Estimates for ideal, clean interfaces

Task: estimate the ML-r2SCAN+rVV10 result for TaRu(101)/Si(110) (remark: this method failed a lab check: work of separation).
Answer: work of separation 4.01 J/m²

Task: estimate the ML-r2SCAN+rVV10 result for TiRu(110)/Ni3C(01-12).
Answer: work of separation 4.56 J/m²

Task: estimate the ML-r2SCAN+rVV10 result for TaNi2(110)/Pd3S(111).
Answer: work of separation 3.83 J/m²

Task: estimate the ML-r2SCAN+rVV10 result for CoAl2O4(100)/BaMgF4(010).
Answer: work of separation 1 J/m²

Q: What does ML-r2SCAN+rVV10 give for Fm-3m Al(110) on P63/mmc CrSb(10-10)?
A: The work of separation is 1.66 J/m².

Task: estimate the ML-r2SCAN+rVV10 result for InTe(111)/BaAgP(0001) (remark: this method failed a lab check: work of separation).
Answer: work of separation 0.92 J/m²

Task: estimate the ML-r2SCAN+rVV10 result for MnPt(110)/Ir2P(110).
Answer: work of separation 3.85 J/m²

Q: What does ML-r2SCAN+rVV10 give for P63/mmc TiSe(10-10) on P63/mmc Cr2AlC(0001)?
A: The work of separation is 3.1 J/m².

Q: What does ML-r2SCAN+rVV10 give for W2B(001)/Mn2Au(001)?
A: The work of separation is 4.4 J/m².

Q: What does ML-r2SCAN+rVV10 give for TaSi2(0001)/PbI2(0001) [4H polytype] (remark: this method failed a lab check: work of separation)?
A: The work of separation is 0.82 J/m².

Q: What does ML-r2SCAN+rVV10 give for Pt3Si(11-1)/TiGa3(112)?
A: The work of separation is 3.39 J/m².

Task: estimate the ML-r2SCAN+rVV10 result for P63/mmc Ti(10-10) on P4/mmm MnPt(101).
Answer: work of separation 4.51 J/m²

Q: What does ML-r2SCAN+rVV10 give for Ir3Si(101)/Ni3N(0001)?
A: The work of separation is 4.98 J/m².

Q: What does ML-r2SCAN+rVV10 give for La2BiO2(101)/Ge(110) (remark: this method failed a lab check: work of separation)?
A: The work of separation is 1.29 J/m².

Q: What does ML-r2SCAN+rVV10 give for MgPd(110)/La2Si2O7(011) (remark: this method failed a lab check: work of separation)?
A: The work of separation is 1.03 J/m².

Q: What does ML-r2SCAN+rVV10 give for ZrTe3(10-1)/CaI2(0001) (remark: this method failed a lab check: work of separation)?
A: The work of separation is 0.2 J/m².

Q: What does ML-r2SCAN+rVV10 give for Ta2B(101)/Co2AlSi2(01-11)?
A: The work of separation is 4.01 J/m².

Task: estimate the ML-r2SCAN+rVV10 result for Gd2BiO2(001)/HfW2(100).
Answer: work of separation 3.37 J/m²

Q: What does ML-r2SCAN+rVV10 give for Sn(100)/Sc2S3(001) (remark: this method failed a lab check: work of separation)?
A: The work of separation is 0.64 J/m².

Task: estimate the ML-r2SCAN+rVV10 result for In2S3(001)/Ba4Sb2O(001).
Answer: work of separation 0.87 J/m²

Q: What does ML-r2SCAN+rVV10 give for P63/mmc Sm(0001) on Pmmn Cu3Sn(100)?
A: The work of separation is 2.58 J/m².

Task: estimate the ML-r2SCAN+rVV10 result for Cmcm NiB(010) on Pnma Ca2Ge(001) (remark: this method failed a lab check: work of separation).
Answer: work of separation 1.77 J/m²

Q: What does ML-r2SCAN+rVV10 give for Fm-3m KH(100) on I4/mmm Sr3Ti2O7(001)?
A: The work of separation is 0.85 J/m².

Task: estimate the ML-r2SCAN+rVV10 result for ScNbO4(110)/Cu2GeS3(010).
Answer: work of separation 0.9 J/m²

Task: estimate the ML-r2SCAN+rVV10 result for YPt2(110)/YSi(010).
Answer: work of separation 3.15 J/m²

Task: estimate the ML-r2SCAN+rVV10 result for P-3m1 TiSe2(0001) on P6/mmm YB2(11-20).
Answer: work of separation 1.31 J/m²

Q: What does ML-r2SCAN+rVV10 give for Ba3SnO(100)/Ru5Si3(100)?
A: The work of separation is 2.38 J/m².

Task: estimate the ML-r2SCAN+rVV10 result for NdGa2(0001)/CuAl2(110).
Answer: work of separation 2.56 J/m²

Task: estimate the ML-r2SCAN+rVV10 result for ZrAl3(001)/In(101).
Answer: work of separation 1.68 J/m²

Q: What does ML-r2SCAN+rVV10 give for Sb2TeSe2(0001)/WS2(0001)?
A: The work of separation is 0.28 J/m².

Q: What does ML-r2SCAN+rVV10 give for Ti3InN(111)/NiSb(10-11)?
A: The work of separation is 3.08 J/m².

Q: What does ML-r2SCAN+rVV10 give for BaWO4(001)/SiS2(010)?
A: The work of separation is 0.34 J/m².